Estimates only: a machine-learned model predicted what each named method would give, and no value below is a calculation or measurement. Some random noise has been added.

We consider the Mo(110)/Nb2O5(111) (B-type pentoxide structure) interface with 0.86 ML of C (remark: this method failed a lab check: a work of adhesion's change between two substrates), for which the surrogate r2SCAN+rVV10 film-substrate work of separation (including relaxation, with the impurity remaining on the surface where it is more stable) is 0.90 J/m².
Method: surrogate HSE06; property: neutral binding energy (referenced to the two isolated neutral defects, positive if pairing is favoured); structure: a single F atom replacing Mo adjacent to Ni on the Te sublattice in monolayer MoTe2; value: 2.7 eV.
Density functional theory with surrogate HSE06 puts the pair stabilization energy (energy saved by combining two neutral defects into a neutral complex) for N occupying one Si site with the Pt_i defect as its nearest neighbour in SiGe, ordered as zinc blende (the real alloy is random) at about 0.97 eV.
Note that the surrogate HSE06 association energy (energy released on pairing, with all species neutral) for H at an interstitial site trapped at a vacancy left by a missing Sn atom in rutile SnO2 is 3.00 eV.
Within the surrogate r2SCAN+rVV10 approximation, the work of separation for the Pb(001)/C40-type TaSi2(10-11) boundary decorated with 1/3 ML of S (remark: this method has passed no lab check, and failed one on pairs that react) takes the value 1.01 J/m².
We report the surrogate HSE06 neutral binding energy (referenced to the two isolated neutral defects, positive if pairing is favoured) for diamond with a single Hf interstitial sitting right next to an extra Au atom between lattice sites as 2.88 eV.
The surrogate r2SCAN prediction for the interfacial dopant segregation energy of one Mg atom in place of a host Ge atom at the junction of ErSi and Ge(001) (remark: an idealized interface) is -1.57 eV.
In the surrogate r2SCAN description of an interstitial Zr atom at an interface site in the Ru/Ge(110) stack (remark: an idealized interface), the interfacial segregation energy (energy at the preferred interface site, taking the semiconductor interior as zero) is about -3.0 eV.
With exchange and correlation described by surrogate HSE06, the binding energy (separated minus paired, all defects neutral) for the defect formed when a single In vacancy captures one Sc atom in an interstitial position in InGaAs2 is 3.5 eV.
